Estimates, from a fitted model

Columns: ML-estimated Debye temperature [K]; ML-estimated heat of formation [eV/atom]
SiV2 = 585 -0.55
MgHg2I6 = 103 -0.61
Li2MgEu (Fm-3m, No. 225) = 217 -0.06
YGa4Ge = 286 -0.39
SrCu2P1.94Sb0.06 = 318 -0.65
SnTaNi = 299 -0.22
Sc2MgZn = 377 -0.30
Tm2Mo2C3 = 427 -0.51